# Neural-network predictions for known or invented materials (not first-principles results)

With ML-r2SCAN+rVV10, we obtain for K₃Cl (space group #123) a bare plasma frequency ωpl of 3.27 eV.

Calculations on La₆Ag₅Zn (space group #65) with ML-DFT-r2SCAN yield a bare plasma frequency ωpl of 3.65 eV.